Properties predicted by machine learning (not calculations):

ML-r2SCAN+rVV10 run on BiOF (space group Pnma), (100) surface finished: valence band maximum below the vacuum level = 6.48 eV
ML-r2SCAN run on HfMnN₂ (space group #2), (011) surface finished: valence band maximum below the vacuum level = 3.75 eV
ML-r2SCAN run on cristobalite-He II (HeSiO₂), (112̄0) surface finished: valence band maximum below the vacuum level = 8.09 eV
ML-r2SCAN run on W₂Zn₂SrCa₃O₁₂ (space group #160), (112̄0) surface finished: valence band maximum below the vacuum level = 6.24 eV
ML-r2SCAN+rVV10 run on CuB₂F₈ (space group #12), (001) surface finished: valence band maximum below the vacuum level = 9.15 eV
ML-r2SCAN+rVV10 run on SnHgTl₂S₄ (space group #121), (110) surface finished: valence band maximum below the vacuum level = 4.87 eV
ML-r2SCAN+rVV10 run on Bi₄MnMg₄Te₉Se₂ (space group #82), (100) surface finished: valence band maximum below the vacuum level = 5.38 eV
ML-r2SCAN+rVV10 run on Ga₅SbTe₂ (space group #121), (110) surface finished: valence band maximum below the vacuum level = 4.73 eV